FrCeZnSe₃(110) slab (space group Cmcm)
functional: ML-r2SCAN+rVV10
surface energy: 0.47 J/m^2

Cr₃Ga/InGaAs₂(001) interface
functional: ML-r2SCAN with HSE06 band edges
remark: this method failed a lab check
Schottky barrier to the conduction band: -0.04 eV

SrGa₂P₂(101̄) slab (space group P2/m)
functional: ML-r2SCAN
surface energy: 0.57 J/m^2

BeZn₃Se₄ (space group P4̄m2), Zn-site vacancy
functional: ML-HSE06
remark: further charges may be stable
(−1/0) acceptor level above the valence band: 0.59 eV

PdSiS₃(001) slab (space group C2/m)
functional: ML-r2SCAN+rVV10
surface energy: 0.14 J/m^2

Tc3Sb on amorphous SiO2
functional: ML-r2SCAN
remark: a learned potential made the glass; this method failed a lab check
Φm,eff: 4.38 eV

Bi2SnO6 (space group P-31c)
functional: ML-r2SCAN
high-frequency dielectric constant: 6.44

Si₀.₆₄Te₀.₃₆ glass
functional: ML-r2SCAN
remark: a learned potential made the glass
volumetric mass density: 3.75 g/cc

GaCu₅Ni₄Ge₄ (space group R3m)
functional: ML-r2SCAN
G: 40.3 GPa

MgAl₃ (space group Pm3̄m)
functional: ML-r2SCAN
plasma energy ħω_p: 9.69 eV

K₃Ba₂Mn₃Cu₃S₂₅ (space group R3)
functional: ML-r2SCAN
remark: without LO-TO splitting
highest phonon wavenumber at q = 0 (without LO–TO splitting): 499 cm^-1

AgBiP₂S₆ (space group P1̄)
functional: ML-r2SCAN+rVV10
me*: 0.47 m_0

calcium germanium oxynitride glass (Ge/(Ca+Ge) = 0.48, N/(N+O) = 0.37)
functional: ML-r2SCAN
remark: a learned potential made the glass
static relative permittivity: 12.8

CaC₂O₂N₂ (calcium cyanate) (space group R3c)
functional: ML-r2SCAN
remark: without LO-TO splitting
highest phonon wavenumber at q = 0 (without LO–TO splitting): 1607 cm^-1

Ge₀.₁₄Si₀.₁₇Te₀.₆₉ glass
functional: ML-r2SCAN
remark: a learned potential made the glass
static relative permittivity: 17.7

Al0.625Ga0.375As/Zn0.5Cd0.5Se on Zn0.875Cd0.125Se(001)
functional: ML-HSE06 + SOC
remark: this method failed a lab check
CBM of the second layer relative to the first layer: -0.76 eV

Si₀.₁₈As₀.₂₅Se₀.₅₇ glass
functional: ML-r2SCAN with HSE06's shift
remark: a learned potential made the glass; this method failed a lab check
estimated Eg (Tauc): 1.93 eV

Sr₃ZrSi₂O₉ (space group P2₁/c), substitutional Cr impurity at the Zr site
functional: ML-r2SCAN with HSE06 band edges
remark: further charges may be stable
(0/+1) donor level above the valence band: 1.36 eV

HgNi₄O₅ (space group R3̄m), O vacancy hopping, ion charge: -2, path: the easiest
functional: ML-HSE06 on a learned potential's paths
diffusion barrier: 1.30 eV

Tl₂BeSnTe₄ (space group I4̄2m)
functional: ML-r2SCAN+rVV10
estimated VBM–CBM gap: 0.41 eV

AgPdAs₂O₇ (space group C2)
functional: ML-r2SCAN+rVV10
me*: 2.12 m_0

Nb₃Ag₇(100) slab (space group C2/m)
functional: ML-r2SCAN
vacuum work function: 4.17 eV

MoSi₂(110) contact to 1L BiOI
functional: ML-r2SCAN+rVV10 with HSE06 band edges
remark: this method failed a lab check
Schottky barrier to the conduction band: -0.61 eV

H-N glass (39 at.% N, balance H, density 2.213 g/cm³)
functional: ML-r2SCAN+rVV10
remark: a learned potential made the glass
ΔEf: -0.27 eV atom⁻¹